# Estimates from a network trained on simulations for possibly hypothetical materials

When the YSc0.75In0.25O3/Ba0.5Sr0.5Zr0.75Sn0.25O3 heterojunction, (001) orientation, at the in-plane lattice constant of LaScO3 is calculated with an ML model of a dielectric-dependent hybrid + spin-orbit coupling (remark: this method failed a lab check), the barrier height for electrons going from YSc0.75In0.25O3 to Ba0.5Sr0.5Zr0.75Sn0.25O3 is -0.9 eV.
We ran an ML model of a dielectric-dependent hybrid + spin-orbit coupling on the BaZr0.25Ge0.75O3/PbHfO3 heterojunction, (001) orientation, at the in-plane lattice constant of BaTiO3 (remark: this method failed a lab check) and found that its barrier height for electrons going from BaZr0.25Ge0.75O3 to PbHfO3 is 0.1 eV.
When the BiScO3/BiAl0.25Sc0.75O3 heterojunction, (001) orientation, at the in-plane lattice constant of KTaO3 is calculated with an ML model of a dielectric-dependent hybrid + spin-orbit coupling (remark: this method failed a lab check), the barrier height for electrons going from BiScO3 to BiAl0.25Sc0.75O3 is -0.1 eV.
We ran an ML model of a dielectric-dependent hybrid + spin-orbit coupling on the KNbO3/PbSn0.5Ti0.5O3 heterojunction, (001) orientation, at the in-plane lattice constant of NdGaO3 (remark: this method failed a lab check) and found that its barrier height for electrons going from KNbO3 to PbSn0.5Ti0.5O3 is 1.1 eV.
We ran an ML model of a dielectric-dependent hybrid + spin-orbit coupling on β-Al1.25Ga0.75O3/β-Al0.5Ga1.5O3 on β-Al0.75In0.25GaO3(−201) (remark: this method failed a lab check) and found that its barrier height for electrons going from β-Al1.25Ga0.75O3 to β-Al0.5Ga1.5O3 is -0.7 eV.
When Ba0.5Sr0.5TiO3/NaSbO3 on AgTaO3(001) is calculated with an ML model of a dielectric-dependent hybrid + spin-orbit coupling (remark: this method failed a lab check), the barrier height for electrons going from Ba0.5Sr0.5TiO3 to NaSbO3 is -1.2 eV.
When the PbZr0.75Ti0.25O3/YLuO3 heterojunction, (001) orientation, at the in-plane lattice constant of PbZr0.75Ti0.25O3 is calculated with an ML model of a dielectric-dependent hybrid + spin-orbit coupling (remark: this method failed a lab check), the barrier height for electrons going from PbZr0.75Ti0.25O3 to YLuO3 is 2.8 eV.
When the SrZr0.75Sn0.25O3/Sr0.5Pb0.5HfO3 heterojunction, (001) orientation, at the in-plane lattice constant of AgNbO3 is calculated with an ML model of a dielectric-dependent hybrid + spin-orbit coupling (remark: this method failed a lab check), the barrier height for electrons going from SrZr0.75Sn0.25O3 to Sr0.5Pb0.5HfO3 is -1.0 eV.
When the BiScO3/PbHfO3 heterojunction, (001) orientation, at the in-plane lattice constant of K0.5Ag0.5TaO3 is calculated with an ML model of a dielectric-dependent hybrid + spin-orbit coupling (remark: this method failed a lab check), the barrier height for electrons going from BiScO3 to PbHfO3 is -0.5 eV.
When the β-Al0.75In0.25GaO3/β-Al1.25In0.25Ga0.5O3 heterojunction, (010) orientation, at the in-plane lattice constant of β-Al1.5Ga0.5O3 is calculated with an ML model of a dielectric-dependent hybrid + spin-orbit coupling (remark: this method failed a lab check), the barrier height for electrons going from β-Al0.75In0.25GaO3 to β-Al1.25In0.25Ga0.5O3 is 0.2 eV.
When Ba0.5Pb0.5Zr0.5Ge0.5O3/SrHf0.75Sn0.25O3 on SrTiO3(001) is calculated with an ML model of a dielectric-dependent hybrid + spin-orbit coupling (remark: this method failed a lab check), the barrier height for electrons going from Ba0.5Pb0.5Zr0.5Ge0.5O3 to SrHf0.75Sn0.25O3 is 1.5 eV.
When the β-Al1.5Ga0.5O3/β-In0.25Ga1.75O3 heterojunction, (001) orientation, at the in-plane lattice constant of β-Al0.25Ga1.75O3 is calculated with an ML model of a dielectric-dependent hybrid + spin-orbit coupling (remark: this method failed a lab check), the barrier height for electrons going from β-Al1.5Ga0.5O3 to β-In0.25Ga1.75O3 is -1.5 eV.
We ran an ML model of a dielectric-dependent hybrid + spin-orbit coupling on BiYO3/Sr0.5Pb0.5HfO3 on KTaO3(001) (remark: this method failed a lab check) and found that its barrier height for electrons going from BiYO3 to Sr0.5Pb0.5HfO3 is -0.1 eV.
When the LaSc0.5In0.5O3/SrHfO3 heterojunction, (001) orientation, at the in-plane lattice constant of Ba0.5Pb0.5ZrO3 is calculated with an ML model of a dielectric-dependent hybrid + spin-orbit coupling (remark: this method failed a lab check), the barrier height for electrons going from LaSc0.5In0.5O3 to SrHfO3 is -0.3 eV.
When the PbZr0.5Ti0.5O3/SrZrO3 heterojunction, (001) orientation, at the in-plane lattice constant of Ba0.5Sr0.5Sn0.25Ge0.75O3 is calculated with an ML model of a dielectric-dependent hybrid + spin-orbit coupling (remark: this method failed a lab check), the barrier height for electrons going from PbZr0.5Ti0.5O3 to SrZrO3 is 1.3 eV.
When KNbO3/PbZr0.75Sn0.25O3 on BaZr0.5Sn0.5O3(001) is calculated with an ML model of a dielectric-dependent hybrid + spin-orbit coupling (remark: this method failed a lab check), the barrier height for electrons going from KNbO3 to PbZr0.75Sn0.25O3 is 1.2 eV.
We ran an ML model of a dielectric-dependent hybrid + spin-orbit coupling on the NaTa0.25Sb0.75O3/Ba0.5Sr0.5Ti0.25Ge0.75O3 heterojunction, (001) orientation, at the in-plane lattice constant of Sr0.5Pb0.5HfO3 (remark: this method failed a lab check) and found that its barrier height for electrons going from NaTa0.25Sb0.75O3 to Ba0.5Sr0.5Ti0.25Ge0.75O3 is 0.4 eV.
When the La0.5Y0.5GaO3/Ba0.5Sr0.5GeO3 heterojunction, (001) orientation, at the in-plane lattice constant of GdScO3 is calculated with an ML model of a dielectric-dependent hybrid + spin-orbit coupling (remark: this method failed a lab check), the barrier height for electrons going from La0.5Y0.5GaO3 to Ba0.5Sr0.5GeO3 is -3.7 eV.
When the β-Al1.25In0.25Ga0.5O3/β-AlIn0.25Ga0.75O3 heterojunction, (010) orientation, at the in-plane lattice constant of β-Ga2O3 is calculated with an ML model of a dielectric-dependent hybrid + spin-orbit coupling (remark: this method failed a lab check), the barrier height for electrons going from β-Al1.25In0.25Ga0.5O3 to β-AlIn0.25Ga0.75O3 is -0.1 eV.
We ran an ML model of a dielectric-dependent hybrid + spin-orbit coupling on the β-Al0.75In0.5Ga0.75O3/β-Ga2O3 heterojunction, (−201) orientation, at the in-plane lattice constant of β-Al0.5Ga1.5O3 (remark: this method failed a lab check) and found that its barrier height for electrons going from β-Al0.75In0.5Ga0.75O3 to β-Ga2O3 is -0.1 eV.
We ran an ML model of a dielectric-dependent hybrid + spin-orbit coupling on the KTa0.75Sb0.25O3/AgTaO3 heterojunction, (001) orientation, at the in-plane lattice constant of NaTaO3 (remark: this method failed a lab check) and found that its barrier height for electrons going from KTa0.75Sb0.25O3 to AgTaO3 is 0.0 eV.
We ran an ML model of a dielectric-dependent hybrid + spin-orbit coupling on the NaTaO3/KNbO3 heterojunction, (001) orientation, at the in-plane lattice constant of LaScO3 (remark: this method failed a lab check) and found that its barrier height for electrons going from NaTaO3 to KNbO3 is -0.9 eV.
When the PbTiO3/LaSc0.5Lu0.5O3 heterojunction, (001) orientation, at the in-plane lattice constant of CaZrO3 is calculated with an ML model of a dielectric-dependent hybrid + spin-orbit coupling (remark: this method failed a lab check), the barrier height for electrons going from PbTiO3 to LaSc0.5Lu0.5O3 is 3.3 eV.
We ran an ML model of a dielectric-dependent hybrid + spin-orbit coupling on Ca0.5Pb0.5HfO3/AgNbO3 on BaSnO3(001) (remark: this method failed a lab check) and found that its barrier height for electrons going from Ca0.5Pb0.5HfO3 to AgNbO3 is -2.4 eV.